Machine-learning estimates, not calculations

Compound	Space group	Case	Functional	Migration barrier [eV]
cubic ZnS (zinc sulfide)	F-43m, no. 216	interstitial tin (Sn(i)) diffusion, zinc-blende, q = +4	surrogate HSE06	1.85
cubic SiC (silicon carbide)	F-43m, no. 216	migration of the F(Si)–v(Si) pair, 3C, q = +1	ML-estimated r2SCAN	6.71
trigonal La2O3 (lanthanum oxide)	P-3m1, no. 164	migration of the Cl(O)–v(O) pair, hexagonal, q = +1	ML-predicted r2SCAN	2.63
Si	Fd-3m	Mn migration by the interstitial mechanism, diamond-cubic, charge +2	ML-estimated r2SCAN	0.76
cubic BN (boron nitride)	F-43m, no. 216	interstitial barium (Ba(i)) diffusion, zinc-blende, q = +2	ML-estimated r2SCAN	2.3
HfZrO4	Pc	B migration by the interstitial mechanism, ordered ferroelectric, charge +1	ML-r2SCAN	1.24
rhombohedral Al2O3 (alumina)	R-3c, no. 167	migration of the As(O)–v(O) pair, corundum, q = +1	ML-estimated HSE06	2.96
trigonal SiO2 (silica)	P3221, no. 154	migration of the As(O)–v(O) pair, α-quartz, q = +1	ML-estimated r2SCAN	3.93
cubic ZnTe (zinc telluride)	F-43m, no. 216	interstitial palladium (Pd(i)) diffusion, zinc-blende, q = +2	estimated r2SCAN	0.77
rhombohedral LiTaO3 (lithium tantalate)	R3c, no. 161	interstitial tin (Sn(i)) diffusion, rhombohedral, q = 0	surrogate r2SCAN	0.96
cubic C (carbon)	Fd-3m, no. 227	interstitial zinc (Zn(i)) diffusion, diamond-cubic, q = +1	ML-estimated r2SCAN	0.89
Ag	Fm-3m	As migration by the vacancy mechanism, fcc, on Ag's site, paired with a vacancy of Ag	ML-predicted r2SCAN	0.51